A fitted model's guesses (not simulated directly):

When a C dopant on a Sb site (C_Sb) in Sr3Al3Ge2SbO14 in P321, No. 150 is calculated with ML-HSE06 (remark: further charges may be stable), the trap level E_t − E_v (0/-1) is 1.93 eV.

When a Sr-on-Sb antisite defect (Sr_Sb) in SrSbO2Cl in Cmcm, No. 63 is calculated with ML-HSE06 (remark: further charges may be stable), the trap level E_t − E_v (0/-1) is 0.83 eV.

When O on Br's site in Ca(BrO3)2 in Fdd2 is calculated with ML-r2SCAN with HSE06 band edges (remark: further charges may be stable), the trap level E_t − E_v (0/-1) is 2.99 eV.

When a vacant Ag site (Va_Ag) in Rb2AgBi in Cmcm, No. 63 is calculated with ML-r2SCAN+rVV10 with HSE06 band edges (remark: further charges may be stable), the trap level E_t − E_v (0/-1) is 0.73 eV.

When a vanadium dopant on a P site in Ag3Sn2Ge3P6 in I-43m, No. 217 is calculated with ML-r2SCAN with HSE06 band edges (remark: further charges may be stable), the trap level E_t − E_v (0/-1) is 0.13 eV.

We ran ML-r2SCAN with HSE06 band edges on a vacant Nb site (Va_Nb) in BaNb2O6 in P-31m, No. 162 (remark: further charges may be stable) and found that its trap level E_t − E_v (0/-1) is 2.03 eV.

When a Li dopant on a Sr site (Li_Sr) in Sr2YF7 in P63/mmc, No. 194 is calculated with ML-r2SCAN with HSE06 band edges (remark: further charges may be stable), the trap level E_t − E_v (0/-1) is 2.40 eV.

When a F dopant on an O site (F_O) in cubic ZnO2 is calculated with ML-HSE06 (remark: further charges may be stable), the trap level E_t − E_v (0/-1) is 1.01 eV.

When a C dopant on an As site (C_As) in InAl2As3 in Cc, No. 9 is calculated with ML-HSE06 (remark: further charges may be stable), the trap level E_t − E_v (0/-1) is 0.04 eV.

When In vacancy in AgIn4AlTe8 in P-42m is calculated with ML-HSE06 (remark: further charges may be stable), the trap level E_t − E_v (0/-1) is 0.27 eV.

When a native P interstitial (P_i) in Ca3ScP3 in Cmce, No. 64 is calculated with ML-HSE06 (remark: further charges may be stable), the trap level E_t − E_v (0/-1) is 0.99 eV.

When a C dopant on a Se site (C_Se) in Ge2SeTe in Pmc21, No. 26 is calculated with ML-r2SCAN+rVV10 with HSE06 band edges (remark: further charges may be stable), the trap level E_t − E_v (0/-1) is 0.04 eV.

When an As-on-In antisite defect (As_In) in luzonite-type InGa3As4 is calculated with ML-r2SCAN with HSE06 band edges (remark: further charges may be stable), the trap level E_t − E_v (0/-1) is 1.42 eV.

When a vanadium dopant on a Mg site in MgZnTe2 in P-4m2, No. 115 is calculated with ML-r2SCAN+rVV10 with HSE06 band edges (remark: further charges may be stable), the trap level E_t − E_v (0/-1) is 2.54 eV.

When a Nb dopant on a Li site (Nb_Li) in LiMn3O6 in I41/amd, No. 141 is calculated with ML-r2SCAN with HSE06 band edges (remark: further charges may be stable), the trap level E_t − E_v (0/-1) is 2.50 eV.

We ran ML-HSE06 on a C dopant on a P site (C_P) in Zn2Ge2As3P in C2, No. 5 (remark: further charges may be stable) and found that its trap level E_t − E_v (0/-1) is 0.02 eV.